{"formula": "Zr₆Mn₉Al₂Ga intermetallic", "sg": "No. 71", "case": "neutral missing Al atom, aluminum chemical potential at its upper limit", "xc": "ML-r2SCAN", "formation energy [eV]": 3.04}
{"formula": "trinickel diarsenide (Ni₃As₂)", "sg": "No. 115", "xc": "ML-r2SCAN", "predicted bandgap [eV]": 0.00}
{"formula": "GeO₁₆Sn₅Sr₄", "sg": "No. 8", "xc": "ML-r2SCAN", "electron band mass [mₑ]": 0.37}
{"formula": "non-crystalline Bi₂₂.₁Nb₁₆O₃₉N₂₂.₉", "xc": "ML-r2SCAN+rVV10", "remark": "a learned potential made the glass", "density ρ [g cm⁻³]": 6.99}
{"formula": "Zr2TbHfO6", "sg": "P21/c", "xc": "ML-r2SCAN+U", "remark": "4f levels left out", "predicted bandgap [eV]": 0.87}
{"formula": "gallium(III) arsenide (GaAs)", "sg": "No. 186", "case": "(0001) facet", "xc": "ML-r2SCAN+rVV10", "surface energy [J m-2]": 0.98}
{"formula": "DySO4", "sg": "I4122", "xc": "ML-HSE06", "remark": "4f levels left out", "predicted bandgap [eV]": 6.42}
{"formula": "non-crystalline Si₂₅.₂Ta₇.₆Ge₅.₃O₂₅.₄N₃₆.₅", "xc": "ML-r2SCAN", "remark": "a learned potential made the glass", "static relative permittivity ε_r": 9.8}
{"formula": "tungsten diphosphide/AlGaN₂ (0001) Schottky contact", "xc": "ML-r2SCAN", "interface energy [J m-2]": 1.99}
{"formula": "K2RbTlCu4Ge4Se12", "sg": "P4cc", "case": "(210) surface", "xc": "ML-r2SCAN", "surface energy [J m-2]": 0.25}
{"formula": "non-crystalline La₁₉.₈Hf₈.₉Al₆.₁Zr₅.₇O₄₂.₉N₁₆.₇", "xc": "ML-r2SCAN", "remark": "a learned potential made the glass", "static relative permittivity ε_r": 23.2}
{"formula": "amorphous iron-hafnium-cobalt (68 at.% Fe, 16 at.% Hf and 16 at.% Co)", "xc": "ML-r2SCAN", "remark": "a learned potential made the glass", "density ρ [g cm⁻³]": 9.54}
{"formula": "tungsten antimonide WSb", "sg": "No. 119", "xc": "ML-r2SCAN+rVV10", "ħω_p [eV]": 3.59}
{"formula": "two-layer GeP₂Se₆", "xc": "ML-r2SCAN+rVV10", "remark": "this method failed a lab check", "work of separation [J m-2]": 0.270}
{"formula": "tin lanthanum selenide SnLa₄Se₇", "sg": "No. 164", "xc": "ML-r2SCAN+rVV10", "electron band mass [mₑ]": 0.76}
{"formula": "PdSn/4H-SiC (0001) Schottky contact", "xc": "ML-r2SCAN with HSE06 band edges", "remark": "this method failed a lab check", "electron Schottky barrier [eV]": 1.51}
{"formula": "Nb₄₈Mo₁₅Tl intermetallic", "sg": "No. 1", "case": "(11̄0) facet", "xc": "ML-r2SCAN", "surface energy [J m-2]": 2.57}
{"formula": "two-layer RhTe", "xc": "ML-r2SCAN+rVV10", "remark": "this method failed a lab check", "work of separation [J m-2]": 0.690}
{"formula": "MgSc₃Pd₈Sn₄ intermetallic", "sg": "No. 44", "xc": "ML-r2SCAN", "ħω_p [eV]": 4.03}
{"formula": "non-crystalline tantalum-indium-selenium (75 at.% Ta, 15 at.% In and 10 at.% Se)", "xc": "ML-r2SCAN", "remark": "a learned potential made the glass", "static relative permittivity ε_r": 19.2}
{"formula": "TiTaC2", "sg": "P4/mmm", "case": "neutral C vacancy, C-rich", "xc": "ML-r2SCAN", "formation energy [eV]": 0.66}
{"formula": "a-SiO₂/a-HfO₂ heterostructure with a ternary oxide interlayer of 75 cation% Ti and 25 cation% Sn", "xc": "ML-r2SCAN", "remark": "a learned potential made the glass; this method failed a lab check; the HfO2 is largely crystalline", "threshold voltage shift [V]": -0.130}
{"formula": "gadolinium silver iron telluride GdAg₂FeTe₄", "sg": "No. 2", "xc": "ML-HSE06", "predicted bandgap [eV]": 0.81}
{"formula": "Ag2ZnSiS4", "sg": "I-4", "xc": "ML-r2SCAN+rVV10", "lattice contribution to the thermal conductivity at room temperature (directional average, single isotope per element, r2SCAN + BTE) [W m-1 K-1]": 0.72}
{"formula": "Ba₂FHg₃O₁₂Si₃", "sg": "No. 1", "xc": "ML-r2SCAN", "hole effective mass [mₑ]": 8.6}
{"formula": "selenium trioxide (SeO₃)", "sg": "No. 14", "case": "(001) facet", "xc": "an ML model of the study of adsorption in HSE06+D4 (starting from r2SCAN's structures)", "energy of adsorption of NH₃ from the D4-corrected HSE06 hybrid functional [eV]": -1.31}
{"formula": "LiMgGaF6", "sg": "P-1", "xc": "ML-r2SCAN", "electron band mass [mₑ]": 0.63}
{"formula": "Ca₄CuNiPt₆Sb₈", "sg": "No. 115", "xc": "ML-r2SCAN", "formation energy per atom [eV per atom]": -0.73}
{"formula": "Ba0.5Sr0.5HfO3/Sr0.5Pb0.5HfO3 on La0.5Bi0.5In0.5Y0.5O3(001)", "xc": "an ML model of a dielectric-dependent hybrid with spin–orbit coupling", "remark": "this method failed a lab check", "E_c(Sr₀.₅Pb₀.₅HfO₃) - E_c(Ba₀.₅Sr₀.₅HfO₃) [eV]": -0.56}
{"formula": "calcium palladium oxide Ca₂PdO₄", "sg": "No. 55", "case": "Nd substitutional on Ca", "xc": "ML-r2SCAN with HSE06 band edges", "remark": "further charges may be stable; 4f levels left out", "(0/+1) thermodynamic transition level above the valence band edge [eV]": 1.69}
{"formula": "Ba2Nb3Cl3O8", "sg": "Cc", "xc": "ML-HSE06", "electronic part of the relative permittivity (ε_el)": 4.17}
{"formula": "GaAsSeS3", "sg": "P1", "case": "As and Se on each other's sites, charge: 0", "xc": "ML-r2SCAN+rVV10", "energy cost of swapping two nearby atoms [eV]": 2.13}